Rough figures, taken from calculations and perturbed at random

Within approximate HSE06, a nearest-neighbor pair of a Cu_i interstitial and C at an O site in α-quartz SiO2 is found to have an association energy for C_O(-2) + Cu_i(+1) → C_O–Cu_i(-1) of 3.53 eV. A single Cu interstitial and substitutional Sc on the Hf site on neighbouring sites in monoclinic HfO2 (P21/c) was studied in approximate HSE06 (remark: the host may rearrange around Sc_Hf(+1)), where its binding energy (Fermi level at the host's own trapped hole's level) equals 0.85 eV.